Pb(001)/orthorhombic perovskite-type SrSnO<sub>3</sub>(001) interface / ML-r²SCAN+rVV10 (remark: this method failed a lab check) / contact angle: 53 degrees
KMnSnBr<sub>5</sub> in C2/c / ML-r²SCAN+U+rVV10 / estimated band gap with spin-orbit coupling: 2.62 eV
MnNbCo<sub>4</sub>O<sub>12</sub> in P-3m1 / ML-r²SCAN+U / distance to the next valence band of its spin: 0.011 eV
WCd<sub>6</sub>P<sub>13</sub>Te in P-3 / ML-r²SCAN+rVV10 / cohesive energy: 3.15 eV/atom